Rough figures, taken from calculations and perturbed at random.

The approximate DFT-HSE06 result for the E_bind for neutral pair from neutral constituents (positive if bound) of the hydrogen interstitial paired with the hydrogen interstitial in CuAu-I ordered GaInAs2 (ordered mixed crystal) is about 1.33 eV.
The predicted E_bind for neutral pair from neutral constituents (positive if bound) for gallium at a substitutional site paired with zinc at a substitutional site in diamond cubic silicon, using approximate DFT-HSE06, is about 0.9 eV.
The conduction band offset ΔE_c (positive if lower in Mo0.25W0.75Se2) obtained with approximate r2SCAN+rVV10 with HSE06 band edges for GaSe/W0.75Mo0.25Se2 bilayer is 0.66 eV.
Property: E_bind for neutral pair from neutral constituents (positive if bound); system: scandium on the silicon site paired with the oxygen interstitial in 4H-silicon carbide; approximate DFT-HSE06 value: 1.5 eV.
Here the E_bind for neutral pair from neutral constituents (positive if bound) for germanium at a substitutional site paired with phosphorus at a substitutional site in carbon (Fd-3m, no. 227) is given by approximate DFT-HSE06 as -1.40 eV.
Approximate DFT-r2SCAN | gallium interstitial migration in hexagonal lanthana (q = +3) (remark: The lowest form's or the saddle's largest moves, in the smaller cell and then in HSE06, add up to over 0.8 Å, so HSE06's value is less sure) | migration energy in the (0 0 1) plane | 1.24 eV
For bismuth occupying the germanium site at the interface of GaAs grown on (110)-oriented germanium (1.46×10¹⁴ cm⁻²), we find the approximate DFT-HSE06 impurity energy at the interface relative to the Ge interior to be -0.06 eV.
For reference, the approximate DFT-HSE06 energy difference ΔE (Si site in the bulk-like region of Si0.5Ge0.5 minus main interfacial site) for the Si0.5Ge0.5/Si(001) heterojunction with B on an interfacial Ge or Si site (1.69×10¹⁴ cm⁻²) (remark: the alloy is an ordered stand-in) is about -0.05 eV.
Checked the approximate dielectric-dependent hybrid+SOC valence band offset ΔE_v (positive if lower in Ca0.5Pb0.5Hf0.5Ti0.5O3) for the interface of KNbO3 with Ca0.5Pb0.5Hf0.5Ti0.5O3, pseudomorphic on SrTiO3(001) and got about -1.4 eV.
We consider N in place of As at the interface of In0.25Ga0.75As on GaAs(001) (0.78×10¹⁴ per cm²), for which the approximate DFT-r2SCAN change in the band discontinuities ΔE_v and ΔE_c (In0.25Ga0.75As minus GaAs) is about -0.01 eV.
Our approximate DFT-r2SCAN estimate of the migration barrier in all three dimensions for lanthanum interstitial migration in corundum aluminum oxide (q = +3) (remark: r2SCAN's barrier changed by -0.49 eV from the smaller supercell to the larger, so it may not be converged in the cell's size; In r2SCAN a form with the displaced host atom further from the guest, or the host further rearranged, lies up to 0.6 eV below the lowest compact form) is 4.63 eV.
For manganese interstitial migration in orthorhombic disilicon dinitride oxide (q = 0, unpaired electrons: 3) (remark: In HSE06 the form with 5 unpaired electrons is 0.12 eV lower, and its own barrier is 0.47 eV), approximate DFT-HSE06 gives the E_m along [0 0 1] as about 0.6 eV.
The approximate DFT-r2SCAN data give the E(solute at interface) − E(solute in bulk Al0.25Ga0.75As) for O replacing As at the interface between Al0.25Ga0.75As and the GaAs(001) substrate (0.78×10¹⁴ cm⁻²) as -0.02 eV.
When GeBi2Te4/PtS2 bilayer is treated with approximate r2SCAN+rVV10 with HSE06 band edges, the conduction band offset ΔE_c (positive if lower in PtS2) is about -0.3 eV.
Evaluating the charge-state transition level (4+/2+) referenced to the VBM for sulfur on the oxygen site paired with zirconium on the hafnium site in monoclinic hafnia with approximate PBE0 gives about 1.79 eV.
Using approximate DFT-r2SCAN, we find that the single-vacancy formation energy for Ti migration by the vacancy mechanism in Ta (Im-3m, bcc, on Ta's site, paired with a vacancy of Ta) is about 3.43 eV.
